Output of a DFT surrogate for real and hypothetical materials (not first-principles results):

A (100) slab of BiO4N (P-1) (from the bulk band edges) was studied in ML-r²SCAN, where its IP equals 7.7 eV.
Within ML-HSE06, the (100) surface of In7AsP6 (Cmc21) (from the bulk band edges) is found to have an IP of 5.5 eV.
A (10-10) slab of KSb4O6N3 (P6/mmm) (from the bulk band edges) was studied in ML-r²SCAN, where its IP equals 5.0 eV.
Within ML-HSE06, a (010) slab of Sc2K3SbO6 (C2/m) (from the bulk band edges) is found to have an IP of 3.5 eV.
Within ML-HSE06, the (10-14) surface of SrCd(SO4)2 (R-3) (from the bulk band edges) is found to have an IP of 8.8 eV.
The (111) surface of Li2TlSb (Fm-3m) (from the bulk band edges) was studied in ML-r2SCAN+rVV10, where its IP equals 3.4 eV.
Within ML-HSE06, a (311) slab of Ca5Sb4 (Cmce) (from the bulk band edges) is found to have an IP of 3.8 eV.
Within ML-HSE06, a (20-1) slab of TaMg2N3 (C2/c) (from the bulk band edges) is found to have an IP of 5.1 eV.
A (100) slab of TiBaO3 (P4mm) (from the bulk band edges) was studied in ML-r²SCAN, where its IP equals 5.5 eV.
A (100) slab of Ra4RbSb3O (I4/mcm) (from the bulk band edges) was studied in ML-HSE06, where its IP equals 2.5 eV.
Within ML-HSE06, a (100) slab of MgAg2Ca2O2Se2 (P-1) (from the bulk band edges) is found to have an IP of 5.1 eV.
A (213) slab of AuZn2AsN4 (I-4) (from the bulk band edges) was studied in ML-r²SCAN, where its IP equals 5.6 eV.
Within ML-HSE06, the (10-14) surface of NaTaF6 (R-3) (from the bulk band edges) is found to have an IP of 11.7 eV.
Within ML-r²SCAN, a (102) slab of C10H12O4S (P21) (from the bulk band edges) is found to have an IP of 6.0 eV.
Within ML-r²SCAN, a (132) slab of Ag3Na5S4 (Pccm) (from the bulk band edges) is found to have an IP of 4.3 eV.
Within ML-HSE06, a (1-10) slab of WTi2O7 (P-1) (from the bulk band edges) is found to have an IP of 8.9 eV.
Within ML-HSE06, a (10-10) slab of Lu4Ac6C5N10O10 (P63/mmc) (from the bulk band edges) is found to have an IP of 5.6 eV.
Within ML-r²SCAN, a (111) slab of MnPr2SrS5 (I4/mcm) (from the bulk band edges) (remark: 4f levels left out) is found to have an IP of 5.1 eV.
A (110) slab of CdBiNaO4 (Imma) (from the bulk band edges) was studied in ML-HSE06, where its IP equals 6.8 eV.
Within ML-r²SCAN, a (10-1) slab of GdO2H (P21/m) (from the bulk band edges) is found to have an IP of 5.5 eV.
Within ML-HSE06, a (010) slab of SAs2 (P21/c) (from the bulk band edges) is found to have an IP of 5.5 eV.
A (101) slab of AlInCu2S4 (I-42m) (from the bulk band edges) was studied in ML-r²SCAN, where its IP equals 5.3 eV.
A (150) slab of InCuBa2S4 (C222) (from the bulk band edges) was studied in ML-HSE06, where its IP equals 4.9 eV.
Within ML-HSE06, a (0001) slab of NaCdO3 (R-3) (from the bulk band edges) is found to have an IP of 5.0 eV.